Estimated by a model fitted to DFT

Within ML-r2SCAN+rVV10, YbHg(100) with a Pd(100) overlayer is found to have a work of separation of 3.77 J/m^2.
Within ML-r2SCAN+rVV10, Sb$_{2}$Te(0001) with a HfGe$_{2}$(021) overlayer is found to have a work of separation of 0.68 J/m^2.
Within ML-r2SCAN+rVV10, PrH$_{2}$(110) with a HgIn(10$\bar{1}$4) overlayer is found to have a work of separation of 1.46 J/m^2.
In(101) with a Ti$_{2}$InN(10$\bar{1}$0) overlayer was studied in ML-r2SCAN+rVV10, where its work of separation equals 1.37 J/m^2.
Within ML-r2SCAN+rVV10, ScB$_{2}$(11$\bar{2}$0) with a NbB(001) overlayer is found to have a work of separation of 3.86 J/m^2.
MgGeAs$_{2}$(110) with a Ta$_{3}$B$_{2}$(111) overlayer was studied in ML-r2SCAN+rVV10 (remark: this method failed a lab check: work of separation), where its work of separation equals 2.74 J/m^2.
Within ML-r2SCAN+rVV10, Pd$_{3}$S(110) with a DyH$_{2}$(111) overlayer is found to have a work of separation of 2.81 J/m^2.
In(101) in contact with Pb-terminated tetragonal perovskite-structured PbTiO$_{3}$(100) was studied in ML-r2SCAN+rVV10 (remark: this method failed a lab check: a work of adhesion's change between two substrates), where its work of separation equals 0.49 J/m^2.